# A fitted model's guesses for real and hypothetical materials

When SrSb in P-62m is calculated with ML-r²SCAN+rVV10 (remark: without LO-TO splitting), the highest optical phonon frequency at Γ is 173 1/cm.
We ran ML-r²SCANh on Mn<sub>2</sub>Pb<sub>3</sub>O<sub>8</sub> in C2/m, monoclinic and found that its ε<sub>∞</sub> is 5.4.
We ran ML-r²SCAN+rVV10 on amorphous C64H17Nb10O9 at 2.420 g/cm³ (remark: a learned potential made the glass) and found that its E<sub>form</sub> is 0.0 eV/atom.
We ran ML-DFT (r2SCAN) on Ag with Y in solid solution (550 K) and found that its GB segregation free energy is -0.4 eV.
We ran ML-r²SCAN+rVV10 on a dilute Mo solute in C in R-3m and found that its enthalpy of solution from the pure element is 4.6 eV.
We ran ML-DFT (r2SCAN) on Ra3SrZr4O12 in P42/nmc and found that its ε<sub>∞</sub> is 4.5.
When a vacancy on the O sublattice (VO) in C<sub>18</sub>H<sub>32</sub>LaN<sub>6</sub>O<sub>8</sub> in C2, monoclinic is calculated with ML-hybrid DFT (HSE06) (remark: further charges may be stable), the acceptor ionization energy (0/-1) is 5.4 eV.
When Ba<sub>3</sub>ZrO<sub>5</sub> in Pca2<sub>1</sub>, orthorhombic (for T = 300 K) is calculated with ML-DFT (r2SCAN), the k<sub>L</sub> (no isotope scattering) is 1.3 W/(m K).
When the LiFePO<sub>4</sub>(110) surface in Cmcm, orthorhombic (from the bulk band edges) is calculated with ML-hybrid DFT (HSE06), the ionization potential is 5.4 eV.
When interstitial Pd in LiGe2P3 in Cmc21 is calculated with an ML model of the study of a defect (r²SCAN, against HSE06's band edges) (remark: further charges may be stable), the formation energy of the defect with the Fermi level at mid-gap, under growth conditions that favour it is 1.7 eV.
We ran ML-DFT (r2SCAN) on a neutral vacancy on the Cr sublattice (VCr) in Cr<sub>2</sub>S in I4/mcm, tetragonal (under chromium-rich conditions) and found that its E<sub>form</sub> is 0.1 eV.
We ran ML-DFT (r2SCAN) on the Li<sub>2</sub>Al<sub>4</sub>Ag<sub>3</sub>Pt<sub>3</sub>(01-12) surface in P-3m1, trigonal and found that its vacuum work function is 4.2 eV.
When amorphous SiO2/HfO2 with an oxide layer of Po is calculated with ML-DFT (r2SCAN) (remark: a learned potential made the glass; this method failed a lab check; the HfO2 is largely crystalline), the Vth change is -0.84 V.
When SrMg<sub>2</sub>Au in Cmcm, orthorhombic is calculated with ML-DFT (r2SCAN), the bulk modulus B<sub>0</sub> is 40 GPa.
When TiN (100) deposited on ferroelectric orthorhombic ZrO<sub>2</sub> (110), coincidence cell 2 is calculated with ML-r²SCAN+rVV10 (remark: this method failed a lab check), the work of interfacial separation is 1.5 J/m².
When amorphous HfO<sub>2</sub> covered by crystalline V<sub>3</sub>NbN<sub>4</sub>, with 7 interfacial O atoms per nm² is calculated with ML-DFT (r2SCAN) (remark: a learned potential made the glass), the unrelaxed W<sub>sep</sub> is 3.8 J/m².